formula & method & remark & formation energy relative to the pure elements [eV/atom] \\
\hline
amorphous 62.6GeO$_{2}$·22.7Ga$_{2}$O$_{3}$·14.7ZnO & ML-r2SCAN+rVV10 & a learned potential made the glass & -1.79 \\